Machine-learning estimates, not calculations

baddeleyite-type HfO2, substitutional Cu on the Hf sublattice paired with a Si_Hf substitution by ML-predicted HSE06 -> binding energy of the -3 complex 1.02 eV